Surrogate-model predictions

{"compound": "zinc-blende ZnTe", "system": "Ag on Zn's site next to Ta on Zn's site", "method": "estimated HSE06", "fixed-charge binding energy for Ag_Zn(-1) + Ta_Zn(+1) → Ag_Zn–Ta_Zn(0) [eV]": 0.36}
{"compound": "m-ZrO2", "system": "nearest-neighbor pair of Sc on the Zr site and In replacing a Zr atom", "method": "ML-estimated HSE06", "binding energy (positive if they attract) (In_Zr(0) + Sc_Zr(0) → In_Zr–Sc_Zr(0)) [eV]": 1.02}
{"compound": "wurtzite AlN", "system": "complex of Fe at an Al site and Ga in place of one Al atom", "method": "estimated HSE06", "binding energy (positive if they attract) (Fe_Al(-1) + Ga_Al(0) → Fe_Al–Ga_Al(-1)) [eV]": -0.01}
{"compound": "B1 MgO", "system": "nearest-neighbour configuration of N at a site normally held by O and one Sr atom in place of a host Mg atom", "method": "ML-estimated HSE06", "binding energy with pair and constituents neutral [eV]": 0.17}
{"compound": "monoclinic HfO2", "system": "first-neighbour pair formed by the N_i defect and In at a site normally held by Hf", "method": "ML-predicted HSE06", "stabilization energy of the pair in In_Hf(-1) + N_i(+2) → In_Hf–N_i(+1) [eV]": 0.93}
{"compound": "α-quartz GeO2", "system": "1NN complex of Nb at a site normally held by Ge with a single P atom replacing Ge", "method": "estimated HSE06", "association energy for Nb_Ge(0) + P_Ge(+1) → Nb_Ge–P_Ge(+1) [eV]": 0.41}
{"compound": "α-Al2O3", "system": "Co interstitial beside Ge substituting for Al", "method": "surrogate HSE06", "binding energy at E_F = the valence band's top [eV]": -1.44}
{"compound": "α-quartz SiO2", "system": "nearest-neighbor pair of a phosphorus atom occupying a silicon site and a Cu_Si substitution", "method": "ML-estimated HSE06", "binding energy (positive if they attract) (Fermi level at the conduction band's bottom) [eV]": -0.35}
{"compound": "3C-SiC", "system": "Sr occupying one C site and P at a site normally held by Si on neighbouring sites", "method": "surrogate HSE06", "Fermi-level-dependent binding energy at the conduction band's bottom [eV]": 1.81}
{"compound": "wurtzite GaN", "system": "nearest-neighbor pair of an Y_Ga substitution and titanium replacing a gallium atom", "method": "ML-predicted HSE06", "binding energy (positive if they attract) (Ti_Ga(+1) + Y_Ga(0) → Ti_Ga–Y_Ga(+1)) [eV]": 0.17}
{"compound": "zinc-blende GaP", "space_group": "F-43m", "system": "Mg at a site normally held by Ga and Cu occupying one Ga site on neighbouring sites", "method": "ML-HSE06", "binding energy (positive if they attract) (Cu_Ga(-2) + Mg_Ga(-1) → Cu_Ga–Mg_Ga(-3)) [eV]": -0.64}
{"compound": "monoclinic Ga2O3", "system": "single Re atom replacing Ga and C on the O sublattice side by side", "method": "surrogate HSE06", "pair binding energy at total charge 0 [eV]": 1.66}
{"compound": "tetragonal SnO", "system": "N on O's site next to interstitial F", "method": "ML-estimated HSE06", "binding energy at E_F = mid-gap [eV]": 0.47}
{"compound": "h-BN", "system": "Al in place of one B atom next to a Li atom at an interstitial site", "method": "ML-predicted HSE06", "reaction energy gain for Al_B(0) + Li_i(-1) → Al_B–Li_i(-1) [eV]": 3.1}
{"compound": "HfZrO4", "space_group": "Pc", "system": "Si substituting for Hf directly beside an extra Cr atom between lattice sites, an ordered alloy", "method": "surrogate HSE06", "binding energy of the neutral pair [eV]": 1.21}
{"compound": "diamond cubic Si", "space_group": "Fd-3m, no. 227", "system": "vanadium interstitial next to a substitutional Ag impurity", "method": "ML-estimated HSE06", "binding energy (positive if they attract) (Fermi level at mid-gap) [eV]": 1.63}
{"compound": "bixbyite In2O3", "system": "Hf on In's site next to S on O's site", "method": "ML-HSE06", "binding energy of the pair in charge state +7 [eV]": -1.72}
{"compound": "wurtzite ZnO", "system": "Ga substituting for Zn in the first coordination shell of an interstitial N atom", "method": "ML-predicted HSE06", "binding energy (positive if they attract) (between neutral defects) [eV]": 1.6}
{"compound": "bulk 2H-WSe2", "system": "single Nb atom replacing W and Hf substituting for W on neighbouring sites", "method": "ML-predicted HSE06", "binding energy associated with Hf_W(0) + Nb_W(-1) → Hf_W–Nb_W(-1) [eV]": -0.04}
{"compound": "zinc-blende BAs", "system": "Mg-on-B substitution and substitutional Mg on the B site on neighbouring sites", "method": "ML-HSE06", "binding energy with pair and constituents neutral [eV]": 0.11}
{"compound": "diamond (C)", "system": "Si_C-Cr_i pair", "method": "ML-predicted HSE06", "complex binding energy with E_F at mid-gap [eV]": 0.35}
{"compound": "β-Si3N4", "space_group": "P63/m", "system": "nearest-neighbor pair of zirconium at a silicon site and tin on the silicon site", "method": "ML-estimated HSE06", "binding energy (attraction positive) for Sn_Si(-2) + Zr_Si(0) → Sn_Si–Zr_Si(-2) [eV]": 0.48}
{"compound": "zinc-blende SiGe", "system": "Bi at a site normally held by Ge in the first coordination shell of the C-on-Si substitution, an ordered alloy", "method": "surrogate HSE06", "binding energy when E_F lies at the conduction band's bottom [eV]": 0.46}
{"compound": "hexagonal La2O3", "system": "1NN complex of Al substituting for La with Te occupying one O site", "method": "ML-estimated HSE06", "binding energy (positive if they attract) (Al_La(0) + Te_O(+4) → Al_La–Te_O(+4)) [eV]": 1.96}
{"compound": "diamond-cubic germanium", "system": "complex of substitutional vanadium and substitutional Ga", "method": "ML-HSE06", "E_bind (> 0 is attractive) for Fermi level at the conduction band minimum [eV]": -0.19}
{"compound": "CuAu-I ordered InGaAs2", "system": "complex of iron at an indium site and interstitial nitrogen, an ordered alloy", "method": "ML-HSE06", "binding energy for E_F pinned at mid-gap [eV]": 0.89}
{"compound": "hafnon, HfSiO4", "system": "nearest-neighbor pair of chlorine substituting for oxygen and aluminum replacing a silicon atom", "method": "estimated HSE06", "binding energy, neutral complex from neutral partners [eV]": 6.66}
{"compound": "bixbyite Y2O3", "system": "Ti on Y's site next to interstitial Be", "method": "ML-estimated HSE06", "complex binding energy for total charge -1 [eV]": 0.55}
{"compound": "zinc-blende GaAs", "system": "single O interstitial next to Be on the Ga sublattice", "method": "estimated HSE06", "equilibrium binding energy at the valence band's top [eV]": 0.35}
{"compound": "tetragonal SrTiO3", "space_group": "I4/mcm", "system": "V_Ti-Cu_i complex", "method": "ML-estimated HSE06", "complex binding energy for total charge +1 [eV]": 1.68}
{"compound": "fluorite CeO2", "system": "vacancy of O next to interstitial Ni", "method": "ML-predicted HSE06", "complex binding energy, v_O(0) + Ni_i(0) → v_O–Ni_i(0) [eV]": 0.9}
{"compound": "rutile SnO2", "system": "F substituting for O next to Mn replacing a Sn atom", "method": "estimated HSE06", "binding energy (positive if they attract) (F_O(+1) + Mn_Sn(-1) → F_O–Mn_Sn(0)) [eV]": 0.78}